{"compound": "Fm-3m KF(100) on P-6m2 GaSe(0001)", "method": "ML-r2SCAN+rVV10 with HSE06 band edges", "band offset VBM(KF) − VBM(GaSe) [eV]": -2.5}
{"compound": "InSe(0001) (P6_3/mmc)/rhombohedral RbLaO2(10-14) junction", "method": "ML-r2SCAN+rVV10 with HSE06 band edges", "band offset VBM(InSe) − VBM(RbLaO2) [eV]": -0.5}
{"compound": "rhombohedral RbLaO2(10-14)/tetragonal Ca2ZnN2(001) junction", "method": "ML-r2SCAN+rVV10 with HSE06 band edges", "band offset VBM(RbLaO2) − VBM(Ca2ZnN2) [eV]": -2.4}
{"compound": "tetragonal BaWO4(001)/cubic CsPbF3(100) junction", "method": "ML-r2SCAN+rVV10 with HSE06 band edges", "band offset VBM(BaWO4) − VBM(CsPbF3) [eV]": -2.6}
{"compound": "rhombohedral Al2O3(0001)/tetragonal SeO2(100) junction", "method": "ML-r2SCAN+rVV10 with HSE06 band edges", "band offset VBM(Al2O3) − VBM(SeO2) [eV]": 2.7}
{"compound": "trigonal CaO2H2(0001)/trigonal Pd3P2S8(0001) junction", "method": "ML-r2SCAN+rVV10 with HSE06 band edges", "band offset VBM(CaO2H2) − VBM(Pd3P2S8) [eV]": 0.9}
{"compound": "cubic CsCl(110)/rhombohedral LaSb5O12(10-14) junction", "method": "ML-r2SCAN+rVV10 with HSE06 band edges", "band offset VBM(CsCl) − VBM(LaSb5O12) [eV]": -0.1}
{"compound": "tetragonal GeO2(100)/cubic SnF3(110) junction, fit 3", "method": "ML-r2SCAN+rVV10 with HSE06 band edges", "band offset VBM(GeO2) − VBM(SnF3) [eV]": -1.3}
{"compound": "trigonal MgI2(0001)/cubic Rb2SnCl6(111) junction", "method": "ML-r2SCAN+rVV10 with HSE06 band edges", "band offset VBM(MgI2) − VBM(Rb2SnCl6) [eV]": 1.2}
{"compound": "tetragonal ZnF2(100)/cubic Mg3P2(110) junction", "method": "ML-r2SCAN+rVV10 with HSE06 band edges", "band offset VBM(ZnF2) − VBM(Mg3P2) [eV]": -4.1}
{"compound": "tetragonal TaBO4(110)/rhombohedral AlF3(01-12) junction", "method": "ML-r2SCAN+rVV10 with HSE06 band edges", "band offset VBM(TaBO4) − VBM(AlF3) [eV]": 2.7}
{"compound": "tetragonal InGaP2(001) [zincblende (100)]/cubic AlP(110) junction", "method": "ML-r2SCAN+rVV10 with HSE06 band edges", "band offset VBM(InGaP2) − VBM(AlP) [eV]": 0.7}
{"compound": "hexagonal MoS2(0001)/tetragonal TaBO4(110) junction", "method": "ML-r2SCAN+rVV10 with HSE06 band edges", "band offset VBM(MoS2) − VBM(TaBO4) [eV]": 3.9}
{"compound": "orthorhombic PtO2(010)/orthorhombic KNbO3(100) junction, fit 3", "method": "ML-r2SCAN+rVV10 with HSE06 band edges", "band offset VBM(PtO2) − VBM(KNbO3) [eV]": 0.9}
{"compound": "cubic Lu2O3(110)/cubic C(100) junction", "method": "ML-r2SCAN+rVV10 with HSE06 band edges", "band offset VBM(Lu2O3) − VBM(C) [eV]": -2.1}
{"compound": "tetragonal SnF4(001)/monoclinic Lu2WO6(101) junction", "method": "ML-r2SCAN+rVV10 with HSE06 band edges", "band offset VBM(SnF4) − VBM(Lu2WO6) [eV]": -3.3}
{"compound": "P21/c As2Se3(010) on Fm-3m PbS(100)", "method": "ML-r2SCAN+rVV10 with HSE06 band edges", "band offset VBM(As2Se3) − VBM(PbS) [eV]": -1.2}
{"compound": "R3m GeTe(11-20) on Fm-3m SrF2(110)", "method": "ML-r2SCAN+rVV10 with HSE06 band edges", "band offset VBM(GeTe) − VBM(SrF2) [eV]": 4.8}
{"compound": "rhombohedral B6O(01-12)/hexagonal AlN(11-20) junction", "method": "ML-r2SCAN+rVV10 with HSE06 band edges", "band offset VBM(B6O) − VBM(AlN) [eV]": 1.8}
{"compound": "tetragonal Ag2BaGeS4(110)/hexagonal GaS(0001) junction", "method": "ML-r2SCAN+rVV10 with HSE06 band edges", "band offset VBM(Ag2BaGeS4) − VBM(GaS) [eV]": 1.6}
{"compound": "trigonal La2O2Se(0001)/triclinic In4Sn3O12(01-1) junction", "method": "ML-r2SCAN+rVV10 with HSE06 band edges", "band offset VBM(La2O2Se) − VBM(In4Sn3O12) [eV]": 2.1}
{"compound": "cubic GeTe(110)/orthorhombic AlInN2(010) [wurtzite (10-10)] junction, fit 2", "method": "ML-r2SCAN+rVV10 with HSE06 band edges", "band offset VBM(GeTe) − VBM(AlInN2) [eV]": 2.2}
{"compound": "Cmcm Ta3N5(110) on Fd-3m C(100)", "method": "ML-r2SCAN+rVV10 with HSE06 band edges", "band offset VBM(Ta3N5) − VBM(C) [eV]": -0.8}
{"compound": "orthorhombic Bi2TeO5(100)/cubic Co3O4(110) junction", "method": "ML-r2SCAN+rVV10 with HSE06 band edges", "band offset VBM(Bi2TeO5) − VBM(Co3O4) [eV]": -0.2}
{"compound": "cubic TlBr(110)/InSe(0001) (P6_3/mmc) junction", "method": "ML-r2SCAN+rVV10 with HSE06 band edges", "band offset VBM(TlBr) − VBM(InSe) [eV]": -0.1}
{"compound": "orthorhombic LaCrO3(100)/orthorhombic GdAlO3(110) junction", "method": "ML-r2SCAN+rVV10 with HSE06 band edges", "remark": "4f levels left out", "band offset VBM(LaCrO3) − VBM(GdAlO3) [eV]": 1.1}
{"compound": "Pmc21 AlGaN2(010) [wurtzite (10-10)] on I-42m NiSi3P4(102)", "method": "ML-r2SCAN+rVV10 with HSE06 band edges", "band offset VBM(AlGaN2) − VBM(NiSi3P4) [eV]": -2.3}
{"compound": "Fm-3m SrF2(110) on F-43m GaSb(110)", "method": "ML-r2SCAN+rVV10 with HSE06 band edges", "band offset VBM(SrF2) − VBM(GaSb) [eV]": -6.0}
{"compound": "cubic RbCl(100)/cubic NaCl(110) junction", "method": "ML-r2SCAN+rVV10 with HSE06 band edges", "band offset VBM(RbCl) − VBM(NaCl) [eV]": 0.0}
{"compound": "tetragonal CuAlTe2(110)/monoclinic BaBiO3(010) junction, fit 3", "method": "ML-r2SCAN+rVV10 with HSE06 band edges", "band offset VBM(CuAlTe2) − VBM(BaBiO3) [eV]": 0.3}
{"compound": "cubic KCl(110)/cubic Rb2Te(111) junction", "method": "ML-r2SCAN+rVV10 with HSE06 band edges", "band offset VBM(KCl) − VBM(Rb2Te) [eV]": -3.2}
{"compound": "rhombohedral CdCN2(11-20)/hexagonal CaAgAs(10-10) junction", "method": "ML-r2SCAN+rVV10 with HSE06 band edges", "band offset VBM(CdCN2) − VBM(CaAgAs) [eV]": -2.2}